Surrogate-model predictions for real and hypothetical materials.

ML-DFT (r2SCAN) gives monoclinic yttrium ruthenium oxide (Y4RuO) in P2_1/m, No. 11 a bandwidth of hyperbolic dispersion of 0.000 eV. ML-DFT (r2SCAN) gives tetragonal lanthanum zinc strontium phosphide (LaZnSrP2) in P4/nmm, No. 129 a bandwidth of hyperbolic dispersion of 0.308 eV. ML-DFT (r2SCAN) gives rhombohedral Au3Ge3NiSi7Sr6 in R-3m, No. 166 a bandwidth of hyperbolic dispersion of 0.003 eV. ML-DFT (r2SCAN) predicts that Fe15AlB32 in P63/mmc has a bandwidth of hyperbolic dispersion of 0.000 eV.